These calculated values have been blurred a little, so none is exact

compound & space group & system & theory & remark & binding energy (positive if they attract) (between neutral defects) [eV] \\
\hline
3C-SiC & F-43m & Al on Si's site next to N on C's site & approximate HSE06 & Al_Si(0) may not be converged & 2.83 \\